Compound  Symmetry  Case  Functional  Remark  Result
Ag(100)/single-layer Bi$_2$Te$_3$  -  -  ML-r2SCAN+rVV10  -  unrelaxed work of separation 0.82 J/m²
Ca3HfAs2Se2  Cmmm  -  ML-r2SCAN+rVV10  -  bulk modulus 65 GPa
Ba$_2$Fe$_2$GeTe$_7$  P2$_1$2$_1$2$_1$  -  ML-r2SCAN+U  -  shear modulus 12.6 GPa
CsTe$_4$  P2$_1$/c  -  ML-r2SCAN+rVV10  -  shear modulus 7.9 GPa
MgB$_4$(001) with a Re(0001) overlayer  -  -  ML-r2SCAN+rVV10 with HSE06 band edges  this method failed a lab check  electron barrier 0.86 eV
CaAl  Pm-3m  (100) surface  ML-DFT (r2SCAN)  -  work function 3.24 eV
BClF$_{10}$  P4/n  -  ML-DFT (PBEsol)  -  formation energy -1.33 eV/atom
Ti8Ga2W5N9  Cmcm  -  ML-DFT (r2SCAN)  -  plasma frequency 3.12 eV
Co$_2$Hf$_3$W(1 1 1) slab  Fd$\bar{3}$m  -  ML-DFT (r2SCAN)  -  surface energy 2.43 J/m2
PbTiO$_3$–BaGeO$_3$ heterointerface grown on LaScO$_3$(001)  -  -  an ML model of a dielectric-dependent hybrid + SOC  this method failed a lab check  hole barrier from the first layer into the second 0.94 eV
PdRhGeO6  P42nm  -  ML-r2SCAN, quasi-harmonic to first order  -  mean linear thermal expansion at 300 K by r2SCAN 5.0 10⁻⁶/K
Rb3La3PuTl2Fe2Te12  P21/c  -  ML-r2SCAN+rVV10  -  predicted band gap 0.19 eV